Estimated by a model fitted to DFT

surrogate HSE06 predicts that P on O's site next to interstitial H in alpha-quartz SiO2 in P3221 (remark: shallow levels aren't counted) has a donor level (0/+) above E_v of 1.95 eV. surrogate HSE06 predicts that Y on Ca's site next to interstitial vanadium (V, which isn't a vacancy) in CaF2 in Fm-3m (remark: shallow levels aren't counted) has a triple donor level (2+/3+) above E_v of 4.73 eV. ML-estimated HSE06 gives a nearest-neighbor N_{i}–Si_{W} pair in tungstenite (WS2) in P6_3/mmc (remark: shallow levels aren't counted) an acceptor level (−/0) above E_v of 0.37 eV. estimated HSE06 gives a nearest-neighbor H_{i}–Be_{Mo} pair in molybdenite (MoS2) in P6_3/mmc (remark: shallow levels aren't counted) an acceptor level (−/0) above E_v of 0.03 eV. ML-estimated HSE06 gives a nearest-neighbor V_{Sn}–P_{Sn} pair in tetragonal rutile SnO2 (remark: shallow levels aren't counted) a transition level (2−/0) above E_v of 1.99 eV. ML-HSE06 gives Cd on Ge's site next to O on Ge's site in diamond-cubic Ge in Fd-3m (remark: shallow levels aren't counted) an acceptor level (−/0) above E_v of 0.7 eV. surrogate HSE06 gives Nb on Ga's site next to S on As's site in zinc-blende GaAs in F-43m (remark: shallow levels aren't counted) a double donor level (+/2+) above E_v of 0.14 eV. surrogate HSE06 predicts that a nearest-neighbor W_{Hf}–W_{Hf} pair in monoclinic HfO2 in P2_1/c (remark: shallow levels aren't counted) has a donor level (0/+) above E_v of 3.57 eV.